Estimates, from a fitted model

For each compound: ML-estimated direct band gap [eV]; ML-estimated formation enthalpy [eV/atom]; ML-estimated volume per atom V₀ [Å³]
GeS0.93Se0.07 1.58, -0.35, 21
PrBiO₃ 3.44, -2.48, 16.0
Cs3La3P4S16 3.49, -1.37, 28
PH3 5.84, 0.02, 13.8
GeS₀.₀₅Se₀.₉₅ 1.21, -0.28, 23
GaBr₃Cl₆ 2.98, -0.65, 31
PtC₄S₂Cl₂ 2.42, 0.04, 21
La3H6W3N11 3.23, -0.73, 12.6
K₂RhC₂ 1.91, 0.01, 24
GdPdO₃ 1.49, -2.22, 12.2
SrTe₀.₈₅Br₀.₁₅ 3.49, -2.01, 36
Y₁.₇₂V₀.₂₈O₃ 3.14, -3.75, 13.9
GeS₀.₃₇Se₀.₆₃ 1.32, -0.31, 22
Ho₄N₂O₃ 2.88, -3.06, 14.7
KPPbO₄ 4.80, -2.23, 15.5
Hf₃Co₃Bi₄ 0.44, -0.36, 20